Estimates, from a fitted model

For each compound: ML-estimated optical refractive index; ML-estimated enthalpy of formation ΔH_f [eV/atom]; ML-estimated melting point [K]; ML-estimated high-frequency relative permittivity; ML-estimated volume per atom [Å³]
ClF<sub>5</sub> 1.48 -0.71 160 2.3 14.99
Sm<sub>4</sub>Ga<sub>2</sub>O<sub>9</sub> 1.94 -3.3 2200 3.7 14.83
Ce<sub>2</sub>ZnSe<sub>5</sub>O<sub>20</sub> 1.79 -1.5 830 3.2 14.73
KAlH<sub>2</sub>CO<sub>5</sub> 1.54 -2.1 900 2.4 10.66
CsTlCl<sub>2</sub> 1.80 -1.6 730 3.3 34.6
LiCaGaN<sub>2</sub> 2.30 -0.9 1600 5.2 11.78
SrBr<sub>2</sub>O<sub>6</sub> (P2<sub>1</sub>/c, no. 14) 1.69 -0.8 770 3.0 16.40
KMoO<sub>4</sub>Rb 1.64 -2.2 1100 2.7 19.24